Estimates only: a machine-learned model predicted what each named method would give, and no value below is a calculation or measurement. Some random noise has been added.

At the ML-hybrid DFT (HSE06) level, the binding energy (positive = bound) for neutral defects for the Ta$_{Zn}$-Ti$_{i}$ associate in zinc telluride (F$\bar{4}$3m, no. 216) is 1.63 eV.
Question: For the Sn (100)-on-rock salt-structured TiN (001) interface carrying sulfur at a coverage of 1 ML (remark: not checked against measurements), what is the relaxed work of separation (impurity left on the energetically preferred surface) in ML-DFT (r2SCAN)? Answer: 0.8 J m-2.
Entry for substitutional antimony on the Si site in the interfacial region of Ca5Ge3/Si (110) (remark: an idealized interface): ML-DFT (r2SCAN) segregation energy (energy change on moving the dopant from inside the semiconductor to its most stable interface site) = -1.0 eV.
With exchange and correlation described by ML-hybrid DFT (HSE06), the trap binding energy (last interstitial only, all species neutral, positive if trapped) for diamond cubic Si (Fd-3m) containing one chlorine atom in an interstitial position attached to the vacancy-dopant cluster Be3V is 5.60 eV.
Checked the ML-DFT (r2SCAN) segregation energy (final minus initial energy as the dopant leaves the semiconductor interior for the best interface site) for substitutional aluminum on the Si site where amorphous HfTiO4 meets Si (001) (remark: an idealized interface; a learned potential made the glass) and got about -0.9 eV.
Within the ML-hybrid DFT (HSE06) approximation, the interstitial detachment energy (cost of moving the added interstitial far from the cluster, all species neutral) for the W_i defect added to a single In4V defect in Ge takes the value about 1.8 eV.
In the case of the iron interstitial at the plane of contact between Sc5Si3 and Si (111) (remark: an idealized interface), the segregation energy (energy change on moving the dopant from inside the semiconductor to its most stable interface site) from ML-DFT (r2SCAN) is -2.7 eV.
If ML-hybrid DFT (HSE06) is used for a defect pair of a Co-for-Ga substitution and a Cd-for-Ga substitution (Co_Ga–Cd_Ga) in zincblende GaSb (No. 216), the resulting binding energy for neutral defects (energy released on pairing) is 0.5 eV.
What does ML-r2SCAN+rVV10 give for the interfacial work of separation of the Mo (110)/V-terminated A15-structured V3Si (001) interface after the addition of 3.4 oxygen atoms per square nanometre (remark: this method has passed no lab check, and failed one on pairs that react)? 2.79 J m-2.
Q: What is the ML-hybrid DFT (HSE06) Eb (energy released on pairing) for neutral pair from neutral constituents for a vacancy of Si next to Cd on Si's site in zinc-blende SiGe (F-43m, an ordered alloy)? A: 1.8 eV.
For manganese on the silicon site paired with manganese in an interstitial position (Mn_Si–Mn_i) in zincblende SiGe (ordered arrangement of the alloy atoms), the pairing energy (positive means attraction) for neutral pair from neutral constituents at the ML-hybrid DFT (HSE06) level of theory is 2.7 eV.
If ML-hybrid DFT (HSE06) is used for Te_O–Mg_Sn in tetragonal SnO, the resulting complex binding energy (> 0 is attractive) for neutral defects is -0.03 eV.
Result for a single boron atom replacing Ge at the plane of contact between PdIn and Ge (001) (remark: an idealized interface), ML-DFT (r2SCAN) level, segregation energy (best interface site versus semiconductor bulk, negative values favour pile-up): -0.12 eV.
For reference, the ML-hybrid DFT (HSE06) binding energy (positive if they attract) (between neutral defects) for titanium in an interstitial position neighboring substitutional fluorine (Ti(i)–F(Ge)) in diamond-cubic germanium is 2.57 eV.
ML-hybrid DFT (HSE06) | an extra platinum atom between lattice sites trapped by the Al2V complex in α-germanium | interstitial detachment energy (cost of moving the added interstitial far from the cluster, all species neutral) | 4.5 eV
For indium occupying one Si site at the boundary between Si (001) and a film of NiAs2 (remark: an idealized interface), the bulk-to-interface transfer energy (dopant energy at the best interface site minus that in the semiconductor) expected from ML-DFT (r2SCAN) is about -0.82 eV.
